Estimated by a model fitted to DFT

| Formula | Method | W_sep [J m⁻²] |
|---|---|---|
| Cmc2₁ WP₂(111)/Fm3̄m Rh(100) stack | ML-r2SCAN+rVV10 | 4.09 |
| P4/mbm Nb₃Si₂(100)/P4₂/mnm MoO₂(100) stack | ML-r2SCAN+rVV10 | 2.46 |
| C2/c ZnSiO₃(100)/Pbcm PbO(100) stack | ML-r2SCAN+rVV10 | 0.63 |
| P6₃/mmc Zr(101̄0)/P6̄2m Pt₂Ge(101̄0) stack | ML-r2SCAN+rVV10 | 4.86 |